SnSb2Te4(0001) (R-3m)/VN(100) (Fm-3m) was studied in ML-r²SCAN+rVV10 (remark: this method failed a lab check), where its W_sep equals 0.6 J m⁻².
Within ML-DFT (r2SCAN), the (221) facet of Mo3La in Pm-3n is found to have a WF of 3.0 eV.
Within ML-HSE06 with spin–orbit coupling, Hg0.125Cd0.875S0.5625Te0.4375/ZnTe on InP(001) (remark: this method failed a lab check) is found to have a barrier height for electrons going from Hg0.125Cd0.875S0.5625Te0.4375 to ZnTe of 1.4 eV.
Mo3Os on ZnS(001) was studied in ML-DFT (r2SCAN), where its interface energy per unit area equals 1.5 J m⁻².
SrCaPu2O6 in Pmc21 was studied in ML-hybrid DFT (HSE06), where its predicted Eg equals 2.9 eV.
Within ML-r²SCAN+U, the (103) facet of Ba3CaLa2Fe6O16 in P4mm is found to have an ionization potential of 4.8 eV.
Si0.75Ge0.15625Sn0.09375/Si1−xGex (x = 0.3125) on Ge(110) was studied in ML-HSE06 with spin–orbit coupling (remark: this method failed a lab check), where its barrier height for holes going from Si0.75Ge0.15625Sn0.09375 to Si0.6875Ge0.3125 equals 0.0 eV.
Va_Hf[0] in hafnium trisulfide in P-1 (hafnium-rich environment) was studied in ML-r²SCAN+rVV10, where its formation energy E_f equals 7.9 eV.
Cu and Pt on each other's sites in La2CuPtO6 in P21/m (charge: 0) was studied in ML-DFT (r2SCAN), where its formation energy of a close antisite pair equals 0.8 eV.
Within ML-r²SCAN+rVV10, Ca2GeO4(101) (Pnma)/BP(110) (F-43m) (remark: this method failed a lab check) is found to have a W_sep of 0.9 J m⁻².
a crystalline Pd3Ti gate electrode on a-Al2O3 was studied in ML-DFT (r2SCAN) (remark: a learned potential made the glass), where its unrelaxed work of separation equals 2.4 J m⁻².
Within ML-r²SCAN with HSE06 band edges, Ba_Au in BaSr4Au2O8 in I4/mmm (remark: further charges may be stable) is found to have a (1-/0) acceptor level above the valence band of 1.4 eV.